Surrogate-model predictions

crystal, theory, work per unit area to separate the interface into two free surfaces [J m-2]
film of RbLaS₂(0001) on SrAgP(0001), estimated r2SCAN+rVV10, 1.3
film of Sr₃SiO(010) on AgYTe₂(001), estimated r2SCAN+rVV10, 1.29
film of LuMg(111) on CrSb(0001), estimated r2SCAN+rVV10, 2.61
P-3m1 Ni2In3(0001) on P6/mmm YSi2(10-11), estimated r2SCAN+rVV10, 1.69